# Approximate values from a learned model for possibly hypothetical materials (not calculations)

## AcVO₄ (P2₁/c), interstitial oxygen (Oᵢ)
ML-r²SCAN with HSE06 band edges results
remark: further charges may be stable
(+/0) charge transition level above the VBM: 1.23 eV